Estimates for ideal, clean interfaces

- hexagonal Sr(10-11) grown on rhombohedral RbHoS2(10-14): ML-r2SCAN+rVV10 (remark: this method failed a lab check: work of separation) work of separation 0.9 J/m²
- bcc Ta(110) grown on B2 HoMg(110): ML-r2SCAN+rVV10 work of separation 3 J/m²
- B2O3(01−11) (trigonal boria structure)–Sr(001) interface: ML-r2SCAN+rVV10 (remark: this method failed a lab check: a work of adhesion's change between two substrates) work of separation 0.6 J/m²
- antifluorite Rh2P(111) grown on cubic LaPd3(111): ML-r2SCAN+rVV10 work of separation 2.5 J/m²